About these data: all values are estimated by a machine-learned model of the named method and are neither calculated nor measured. Some random noise has been added.

The value we adopt for the surrogate HSE06 hybrid DFT pair binding energy for neutral defects (positive means attraction) of the (F_Si–La_Si) defect complex in zinc-blende SiGe (F-43m, chemically ordered alloy) is 3.01 eV.
Turning to In on Ge's site next to interstitial Fe in diamond-cubic Ge (Fd-3m), the surrogate HSE06 hybrid DFT E_bind for neutral pair from neutral constituents (positive means attraction) amounts to about 0.9 eV.
In the case of the dopant-decorated vacancy In3CV in Ge (remark: all defects neutral), the total binding energy from surrogate HSE06 hybrid DFT is about 2.8 eV.
Applied to H_i-Zr_i in diamond-cubic germanium, surrogate HSE06 hybrid DFT gives the pairing energy (neutral pair from neutral constituents, energy released on pairing) as 1.8 eV.
Q: What is the surrogate HSE06 hybrid DFT binding energy of the complex for neutral pair from neutral constituents (positive if bound) for vanadium in an interstitial position paired with a Fe substitutional on Si in zinc-blende Si0.5Ge0.5 (an ordered alloy)? A: 2.4 eV.
Applied to an extra chlorine atom between lattice sites bound to a vacant site bordered by four S in substitutional positions in Si (remark: all defects neutral), surrogate HSE06 hybrid DFT gives the interstitial-to-cluster binding energy as about 2.0 eV.
Within surrogate HSE06 hybrid DFT, the total binding energy for a vacant site bordered by one Sn and two N in substitutional positions in α-germanium (remark: all defects neutral) comes to 3.8 eV.
The surrogate HSE06 hybrid DFT association energy (neutral defects, isolated defects minus complex) for a vacancy–Ag defect pair (V_Si–Ag_Si) in zinc-blende Si0.5Ge0.5 (an ordered alloy) is 1.7 eV.
The surrogate HSE06 hybrid DFT prediction for the attachment energy (one extra neutral interstitial joining a neutral cluster, positive if bound) of an extra niobium atom between lattice sites held at a single Bi2V defect in diamond-cubic germanium (#227) is 1.9 eV.
The binding energy E_b (energy released on pairing) for neutral pair from neutral constituents that surrogate HSE06 hybrid DFT assigns to the Pt-Ti pair (Pt_Ge–Ti_i) in α-germanium is 2.3 eV.
In the surrogate HSE06 hybrid DFT description of an extra titanium atom between lattice sites attached to a monovacancy with two In substituted in its first shell in diamond-cubic Ge (Fd-3m), the neutral-interstitial binding energy is 1.8 eV.
Checked the surrogate HSE06 hybrid DFT binding energy (positive if they attract) (between neutral defects) for Be on Si's site next to In on Ge's site in zinc-blende SiGe (F-43m, an ordered alloy) and got about 0.4 eV.
The entry for the W<sub>Si</sub>–W<sub>Ge</sub> pair in zinc-blende SiGe (chemically ordered alloy) records the surrogate HSE06 hybrid DFT pair binding energy for neutral defects (positive means attraction) as 1.5 eV.
At the surrogate HSE06 hybrid DFT level, the neutral-interstitial binding energy for the platinum interstitial attached to the vacancy-centred SbV cluster in diamond-cubic Ge (Fd-3m) is about 3.6 eV.
The surrogate HSE06 hybrid DFT value of the neutral-interstitial binding energy for interstitial copper bound to a single Te4V defect in diamond cubic Si (Fd-3m, no. 227) is 0.7 eV.
The surrogate HSE06 hybrid DFT prediction for the interstitial trapping energy of a single boron interstitial bound to a vacancy decorated with one Al on adjacent substitutional sites in diamond cubic Si (Fd-3m) (remark: all defects neutral) is 6.0 eV.
